# Predictions of a model fitted to DFT for possibly hypothetical materials (not first-principles results)

With ML-DFT (r2SCAN), we obtain for a (100)-oriented surface of O2Si in Pbcn an energy of filled surface states above the top of the valence band of 0.54 eV.